Crystal & Symmetry & System & Functional & Remark & Result \\
\hline
SrHgAl2GeTe3 & Pmc21 & - & ML-HSE06 with spin-orbit coupling where it matters, averaged at 300 K, over all directions & - & HSE06 mean hole effective mass mh* 0.41 m_0 \\
CuGa4Al & I4/mcm & - & ML-r²SCAN & - & estimated bandgap 0.00 eV \\
amorphous Ga4Se65Te31 & - & - & ML-r2SCAN with HSE06's shift & a learned potential made the glass; this method failed a lab check & estimated Eg (Tauc) 0.87 eV \\
Rh(111) deposited on antifluorite-structured Na2O(111) & - & - & ML-r2SCAN+rVV10 with HSE06 band edges & - & Schottky barrier to the conduction band 2.58 eV \\
Br6CdCs2Pb & Fm-3m & - & ML-r2SCAN+rVV10 & - & bulk modulus K 27.2 GPa \\
HfRhSi & Pnma & interchange of one Hf atom and one Rh atom, charge: 0 & ML-r²SCAN & - & close anti-site pair energy 2.47 eV \\
Cu2ZnSiSe4 & I-42m & - & ML-r²SCAN & - & high-frequency dielectric constant ε∞ (r2SCAN) 8.4 \\
Bi3Fe/amorphous HfO2, with 7 O/nm² at the interface & - & - & ML-r²SCAN & a learned potential made the glass & work per unit area to separate the interface without relaxation 2.23 J/m² \\
amorphous As22Ge8Sb11Te59 & - & - & ML-r2SCAN with HSE06's shift & a learned potential made the glass; this method failed a lab check & estimated Eg (Tauc) 0.64 eV \\
O9Si3SrTi & P-6c2 & interchange of one Si atom and one Ti atom, charge: 0 & ML-r²SCAN & - & close anti-site pair energy 1.45 eV \\
CuAu(101) deposited on Ga-terminated 211 MAX-structured Ti2GaC(0001) & - & - & ML-r2SCAN+rVV10 & this method failed a lab check & work of separation (WoS) 2.70 J/m² \\
N7P3Sb2 & C2/c & N diffusing interstitially, path: the easiest & ML-HSE06 on a learned potential's paths & - & diffusion energy barrier 1.08 eV \\
C3Lu/amorphous HfO2 & - & - & ML-r²SCAN & a learned potential made the glass & work per unit area to separate the interface without relaxation 2.43 J/m² \\
Al3B3BaO14Sr4 & P-1 & - & ML-DD-RSH-CAM with spin-orbit coupling & - & estimated bandgap 8.21 eV \\
cubic SrS(100) contacted by orthorhombic ZrSi2(001) & - & - & ML-r2SCAN+rVV10 with HSE06 band edges & this method failed a lab check & Schottky barrier to the conduction band 1.26 eV \\
Al4DyMo2 & I4/mmm & (101) facet & ML-RPBE & - & RPBE-calculated oxygen adsorption energy ΔE_O* -1.63 eV \\